Learned estimates of DFT results

1. Al0.625Ga0.375Sb/MgSe0.3125Te0.6875 on GaSb(001): ML-HSE06 with spin–orbit coupling (remark: this method failed a lab check) electron barrier from the first layer into the second 0.0 eV
2. orthorhombic Ba₁₂La₇LuN₄O₁₆ [Cmmm]: ML-r²SCAN+rVV10 plasma frequency 2.6 eV
3. melt-quenched amorphous La₂₆In₂₀Ge₃₈Se₁₆ (at.%): ML-r²SCAN with HSE06's shift (remark: a learned potential made the glass; this method failed a lab check) predicted Tauc gap 1.2 eV
4. orthorhombic BaNb₈O₁₄ [Pbam]: ML-r2SCAN formation energy -2.8 eV/atom
5. crystalline Hf₃Au/amorphous Al₂O₃: ML-r2SCAN (remark: a learned potential made the glass) unrelaxed work of separation 3.7 J/m²
6. amorphous Ni87Al13 oxide: ML-r²SCAN+rVV10 (remark: a learned potential made the glass) formation energy -1.7 eV/atom
7. monoclinic ordered Ge₀.₃₁₂₅Si₀.₆₈₇₅ [Cm], Ge–Si exchange defect, charge: 0: ML-r2SCAN energy to exchange two nearby atoms 0.0 eV
8. rhombohedral NiPt₂ (0001) surface [R3̄m]: ML-r2SCAN work function 5.3 eV